compound; symmetry; system; method; result
tetragonal Cu1 Rh1 Sb2 Zn2; No. 122; (1 0 1) surface; an ML model of the study of adsorption in HSE06 (starting from r2SCAN's structures); adsorption energy of N by HSE06 1.36 eV
tetragonal Ga2 La3 Mg16 Sc1 Tl6; No. 99; (1 0 2) surface; ML-RPBE; adsorption energy of CO by RPBE -1.11 eV
monoclinic Ag2 Pd8 Y1; No. 12; (1 0 1) surface; ML-RPBE; adsorption energy of HCOO by RPBE -1.42 eV
triclinic Al3 Pt10 Te17; No. 1; (1 -1 0) surface; an ML model of the study of adsorption in HSE06+D4 (starting from r2SCAN's structures); adsorption energy of H by HSE06+D4 -0.48 eV
orthorhombic Au4 V3; No. 59; (1 0 0) surface; an ML model of the study of adsorption in HSE06 (starting from r2SCAN's structures); adsorption energy of H2O by HSE06 -0.59 eV
tetragonal Co1 In5 Zr1; No. 123; (3 1 0) surface; ML-RPBE; adsorption energy of H by RPBE -0.27 eV
trigonal Ge1 Te2 Zr2; No. 165; (0001) surface; an ML model of the study of adsorption in HSE06 (starting from r2SCAN's structures); adsorption energy of H2O by HSE06 -0.09 eV
orthorhombic Al1 Hf2; No. 69; (1 0 0) surface; ML-r2SCAN; adsorption energy of O by r2SCAN -3.26 eV
Sc2Al; Pnma; (210) surface; ML-RPBE; adsorption energy of N by RPBE -2.75 eV
tetragonal In1 O2 Sb3; No. 115; (0 0 1) surface; ML-r2SCAN; adsorption energy of H by r2SCAN 0.26 eV
hexagonal C2 Fe4 Ga1 Zn1; No. 187; (0001) surface; ML-RPBE; adsorption energy of O by RPBE -0.53 eV
SrIr3Rh2; R3m; (01-18) surface; an ML model of the study of adsorption in HSE06 (starting from r2SCAN's structures); adsorption energy of OH by HSE06 -0.83 eV
hexagonal Ho5 Tl4; No. 193; (11-22) surface; ML-r2SCAN; adsorption energy of OOH by r2SCAN 1.02 eV
hexagonal Ag1 Mg3; No. 194; (20-21) surface; an ML model of the study of adsorption in HSE06 (starting from r2SCAN's structures); adsorption energy of O by HSE06 -1.67 eV
Ti8Zn16Ni21Au3; P4/mmm; (001) surface; ML-r2SCAN; adsorption energy of H by r2SCAN -0.10 eV
Mg2TaNi3Sb3; Cc; (010) surface; an ML model of the study of adsorption in HSE06+D4 (starting from r2SCAN's structures); adsorption energy of OH by HSE06+D4 -1.74 eV
cubic Mg1 O1; No. 225; (1 0 0) surface; an ML model of the study of adsorption in HSE06+D4 (starting from r2SCAN's structures); adsorption energy of S by HSE06+D4 1.34 eV
cubic B5 Hf6 N15 Nb5 Sn9; No. 218; (1 1 0) surface; an ML model of the study of adsorption in HSE06+D4 (starting from r2SCAN+rVV10's structures); adsorption energy of CO by HSE06+D4 -1.74 eV
orthorhombic Ca2 Ge3 In1 Li1 Mn2; No. 62; (1 2 1) surface; an ML model of the study of adsorption in HSE06+D4 (starting from r2SCAN+rVV10's structures); adsorption energy of O by HSE06+D4 -1.20 eV
MoSb; P4/nmm; (112) surface; an ML model of the study of adsorption in HSE06 (starting from r2SCAN+rVV10's structures); adsorption energy of CO by HSE06 -1.46 eV
La4Y8Mg2CoIr3; P-3m1; (01-11) surface; an ML model of the study of adsorption in HSE06+D4 (starting from r2SCAN's structures); adsorption energy of H by HSE06+D4 -1.10 eV
orthorhombic Ca7 In3 O2; No. 65; (1 0 0) surface; ML-r2SCAN; adsorption energy of OOH by r2SCAN 1.09 eV
monoclinic Bi8 Os3 Rh1; No. 10; (1 0 0) surface; ML-RPBE; adsorption energy of H by RPBE -0.16 eV
rhombohedral C3 Ce2 Th1 Zr6; No. 166; (0001) surface; an ML model of the study of adsorption in HSE06 (starting from r2SCAN's structures); adsorption energy of O by HSE06 -3.39 eV
orthorhombic Cr1 Cu1 S4 V1; No. 74; (0 1 0) surface; ML-r2SCAN; adsorption energy of N by r2SCAN 1.14 eV
monoclinic Cd1 Cu2 O2 Se2 Si1; No. 5; (3 1 0) surface; ML-RPBE; adsorption energy of H by RPBE 0.11 eV
orthorhombic Ir1 N1; No. 62; (1 0 1) surface; ML-RPBE; adsorption energy of O by RPBE 0.94 eV
tetragonal Mn3 Zn1; No. 129; (0 0 1) surface; an ML model of the study of adsorption in HSE06+D4 (starting from r2SCAN's structures); adsorption energy of F by HSE06+D4 -1.16 eV
monoclinic As2 Zr1; No. 12; (2 0 -1) surface; an ML model of the study of adsorption in HSE06+D4 (starting from r2SCAN+rVV10's structures); adsorption energy of S by HSE06+D4 -0.70 eV
hexagonal Al2 Fe3 Si1; No. 194; (11-20) surface; ML-r2SCAN; adsorption energy of H by r2SCAN -0.56 eV
Nb7Ru6B8; P6/m; (12-31) surface; ML-r2SCAN; adsorption energy of H by r2SCAN -1.11 eV
rhombohedral N9 S5 Y14; No. 166; (10-11) surface; ML-r2SCAN; adsorption energy of H2O by r2SCAN -1.42 eV